Estimates, from a fitted model

# ML-estimated static dielectric constant; ML-estimated melting temperature [K]; ML-estimated shear modulus [GPa]
Sr3Ni0.56Al1.44O7 = 10.9 1700 56
AgBiMoTeO8 = 25.6 1100 33
Dy4Te2MoO14 = 16.5 1700 57
K9Rh2O7 (P213) = 8.9 1100 15
Cs3FeO8 = 7.0 740 9
Ba4Nb2AlN7 = 19.8 1800 40
SrTi4Co3O12 (Im-3) = 72 1800 100
PdHf(SiO3)3 = 6.3 1700 47
Nd6Tm2Nb2S3O26 = 14.1 1800 47
Ba2NiSi2O7 (P-421m) = 8.6 2000 45
Tc0.25Re0.75O2 = 21.4 1800 110
Rb3NbO4 = 7.6 1300 11
AlV2YO8 = 10.8 1700 56
YOBr (P4/nmm) = 12.4 1600 28
Ca2Ba2As2O = 25.8 1700 31
Cu3IrF10 = 5.3 800 19
PrNdO3 = 25.7 2400 59
RbBaI3 = 7.1 860 6.2
Ba2GdPO6 = 18.9 2100 58
Na2MnS2 = 9.2 1200 17
CaMg5V3HCO16 (P-1) = 9.0 1400 45
Zn2Sn3O8 = 10.0 1800 58
PbMo0.98W0.02O4 = 27.9 1300 24
RbNdSb2O7 = 14.5 1700 66
Sr4PrB3O10 = 11.1 1800 38
GaBiS (P213) = 18.1 920 17
Te4Co5Br2O12 = 9.3 1200 25
HoCoAs4Pd2O15 = 7.7 1200 33
Sr4SmTb3O10 = 19.2 2300 59
AuBaO4Sc (Pnma) = 14.3 1800 48
Be0.07Mg0.93O = 10.2 2600 120
KNaSe4 = 9.9 630 8